# A fitted model's guesses for known or invented materials (not simulated directly)

With ML-r²SCAN, we obtain for Mg2O12Sn7 (I4/mmm) an estimated smallest direct gap of 1.8 eV.